A fitted model's guesses for possibly hypothetical materials.

crystal	space group	functional	result
orthorhombic Sr$_{2}$SnS$_{4}$(010) with a monoclinic NbTe$_{2}$(20$\bar{1}$) overlayer, lattice match 2	-	ML-r2SCAN+rVV10	closest atomic contact across the interface 3.19 angstrom
YSi5	P1	ML-r2SCAN	width of the hyperbolic region 0.000 eV